These calculated values have been blurred a little, so none is exact

We ran approximate HSE06 on Sc on Hf's site next to Ta on Hf's site in polar orthorhombic HfO2 (remark: some electrons of Sc_Hf–Ta_Hf(-6) may be the host's own; Sc_Hf–Ta_Hf(-6) may not be converged; some electrons of Sc_Hf–Ta_Hf(-8) may be the host's own; Sc_Hf–Ta_Hf(-8) may not be converged) and found that its energy of the -6/-8 transition above the valence band top is 5.75 eV.